crystal, symmetry, theory, εs
Ca5Ge2N6, C2/m, ML-DFT (r2SCAN), 23
Sr2Zn2I3Br3Cl3F3, Cc, ML-r2SCANh, 10
MgP3Te, P21, ML-r2SCAN+rVV10, 10
C11H12N4S2, P-1, ML-DFT (r2SCAN), 4.3